Estimates, from a fitted model

For each compound: ML-estimated melting point [kelvin]; ML-estimated formation energy [eV/atom]; ML-estimated characteristic Debye temperature [K]; ML-estimated volume per atom [Å³]
InSeBr7 (Pc): 460 -0.52 121 33.6
BeI6Si: 480 -0.50 112 39.6
Y2Al5Ni5: 1600 -0.63 434 15.68
Eu2Zn intermetallic: 870 -0.25 153 34.5
NdO7ScTe2: 1500 -2.42 325 14.76
barium gallium silver selenide Ba3Ga13AgSe23: 1300 -1.01 221 26.0
vanadium sulfide V0.3S0.7: 1200 -0.88 333 17.99
Mg13Ir41 intermetallic (P6_3/mcm): 2000 -0.22 282 14.67
NiO4: 570 -0.38 378 11.57
zirconium(IV) bromide (ZrBr4): 590 -1.58 127 33.3
TaBe12 intermetallic: 2000 -0.15 853 8.70
Ag2O8S2Zn: 870 -1.32 290 12.82
Cs0.95Rb1.05 intermetallic: 320 -0.05 46.6 101.2
In2Ir: 1300 -0.27 242 20.0
NNaOSe: 540 -0.58 227 18.02
LuAg2: 1400 -0.29 232 20.1